Neural-network predictions for possibly hypothetical materials (not simulated directly).

ML-DFT (r2SCAN) predicts that Mg2CdO3 (space group P-3m1) (T = 300 K) has a lattice thermal conductivity along [001] of 7.9 W/m-K.